# Estimates from a network trained on simulations for possibly hypothetical materials

Q: What does ML-r2SCAN+rVV10 give for two-layer Ta<sub>2</sub>Pd<sub>3</sub>Te<sub>5</sub> (remark: this method failed a lab check)?
A: The work of separation W<sub>sep</sub> is 0.355 J m⁻².

Q: What does ML-r2SCAN with HSE06 band edges give for an oxygen interstitial in LuScZn<sub>3</sub>O<sub>6</sub> (space group F-43m, cubic) (remark: further charges may be stable)?
A: The charge-state transition level (0/−1) referenced to the VBM is 2.29 eV.

Q: What does ML-r²SCAN give for La<sub>2</sub>Y<sub>4</sub>Ge<sub>3</sub>O<sub>15</sub> (space group C2/c, monoclinic)?
A: The static ε<sub>r</sub> is 15.5.

Q: What does ML-HSE give for YAg3Se3 (space group R-3)?
A: The estimated band gap E<sub>g</sub> is 1.59 eV.